Estimated by a model fitted to DFT

At the surrogate r2SCAN+rVV10 level, Pm-3m ThTe(110) on Ibam V6Si5(011) shows a work per unit area to separate the interface into two free surfaces of 2.19 J m-2.

At the surrogate r2SCAN+rVV10 level, Cmcm ZrGe2(021) on Pm-3m CsBr(110) (remark: this method failed a lab check: work of separation) shows a work per unit area to separate the interface into two free surfaces of 0.31 J m-2.

At the surrogate r2SCAN+rVV10 level, Pnma PdSi(101) on P-6m2 InSe(0001) (remark: this method failed a lab check: work of separation) shows a work per unit area to separate the interface into two free surfaces of 0.58 J m-2.

According to surrogate r2SCAN+rVV10, a monoclinic CoGe (001)/cubic MgAu (100) stack has a work per unit area to separate the interface into two free surfaces of 2.73 J m-2.

At the surrogate r2SCAN+rVV10 level, I4/mmm In(001) on Pnma Ba3GeO(010) (remark: this method failed a lab check: work of separation) shows a work per unit area to separate the interface into two free surfaces of 1.03 J m-2.

At the surrogate r2SCAN+rVV10 level, RuAl(110) on TiSi2(010) (C49 structure) (remark: this method has passed no lab check, and failed one on pairs that react) shows a reversible work per unit area to separate the interface into two free surfaces of 4.09 J m-2.

At the surrogate r2SCAN+rVV10 level, I-42d CuGaS2(101) on Pnma CaSnO3(010) shows a work per unit area to separate the interface into two free surfaces of 0.81 J m-2.

At the surrogate r2SCAN+rVV10 level, a tetragonal TaRu (101)/tetragonal ScPO$_4$ (110) stack (remark: this method failed a lab check: work of separation) shows a work per unit area to separate the interface into two free surfaces of 1.52 J m-2.

At the surrogate r2SCAN+rVV10 level, P63/mmc MoSe2(0001) on Fm-3m CsF(100) shows a work per unit area to separate the interface into two free surfaces of 0.24 J m-2.

According to surrogate r2SCAN+rVV10, a cubic LiZn (111)/rhombohedral SbI$_3$ (0001) stack (remark: this method failed a lab check: work of separation) has a work per unit area to separate the interface into two free surfaces of 1.16 J m-2.

According to surrogate r2SCAN+rVV10, a cubic Mo (110)/tetragonal CoGa$_3$ (100) stack has a work per unit area to separate the interface into two free surfaces of 3.68 J m-2.

At the surrogate r2SCAN+rVV10 level, a hexagonal NbSi$_2$ (10-11)/rhombohedral NaHoS$_2$ (10-11) stack (remark: this method failed a lab check: work of separation) shows a work per unit area to separate the interface into two free surfaces of 1.18 J m-2.

According to surrogate r2SCAN+rVV10, a rhombohedral CdCl$_2$ (0001)/cubic InSb (110) stack has a work per unit area to separate the interface into two free surfaces of 0.15 J m-2.

At the surrogate r2SCAN+rVV10 level, an orthorhombic SrSnO$_3$ (010)/cubic GaAs (110) stack shows a work per unit area to separate the interface into two free surfaces of 1.31 J m-2.

At the surrogate r2SCAN+rVV10 level, Im-3m Na(100) on P-6m2 WC(11-20) shows a work per unit area to separate the interface into two free surfaces of 1.48 J m-2.

At the surrogate r2SCAN+rVV10 level, a cubic HoMg (100)/hexagonal TaB$_2$ (0001) stack shows a work per unit area to separate the interface into two free surfaces of 4.02 J m-2.